Q: What does ML-r2SCAN give for rhombohedral CeSc$_{2}$Cu$_{4}$Zn (#166)?
A: The −ε$_{1}$/ε$_{2}$ at 633 nm is 0.47.

Q: What does ML-r2SCAN+rVV10 give for tetragonal Ca$_{2}$ScN (#129)?
A: The −ε$_{1}$/ε$_{2}$ at 633 nm is 1.04.

Q: What does ML-r2SCAN give for TaIr4Ge (Cmmm)?
A: The −ε$_{1}$/ε$_{2}$ at 633 nm is 0.00.

Task: estimate the ML-r2SCAN result for YIr2SnSi (P4/nmm).
Answer: −ε$_{1}$/ε$_{2}$ at 633 nm 0.07